Values estimated by a neural network (not first-principles results).

ML-r²SCAN+rVV10 predicts that orthorhombic Ba3P4(110) on a hexagonal CaAgAs(10-10) substrate (remark: this method failed a lab check) has a work of separation of 1.15 J/m².
ML-r²SCAN+rVV10 gives orthorhombic Ir3Si4(100) on a cubic Rb2O(100) substrate (remark: this method failed a lab check) a work of separation of 0.71 J/m².
ML-r²SCAN+rVV10 gives trigonal Li2CeP2(0001) on an orthorhombic CaH2(001) substrate, lattice match 3 (remark: this method failed a lab check) a work of separation of 0.81 J/m².
ML-r²SCAN+rVV10 predicts that tetragonal Nb3B2(100) on an InSe(0001) [P63/mmc] substrate (remark: this method failed a lab check) has a work of separation of 1.91 J/m².
ML-r²SCAN+rVV10 predicts that hexagonal Ta3AlC2(0001) on a C15 ScNi2(111) substrate (remark: this method failed a lab check) has a work of separation of 5.07 J/m².
ML-r²SCAN+rVV10 gives CsCl-type NdHg(110) on an orthorhombic IrGe(001) substrate (remark: this method failed a lab check) a work of separation of 2.80 J/m².
ML-r²SCAN+rVV10 predicts that hexagonal WN(10-10) on a hexagonal ZnS(10-10) [4H polytype] substrate (remark: this method failed a lab check) has a work of separation of 0.57 J/m².
ML-r²SCAN+rVV10 gives orthorhombic P(010) on a cubic SrS(100) substrate (remark: this method failed a lab check) a work of separation of 0.36 J/m².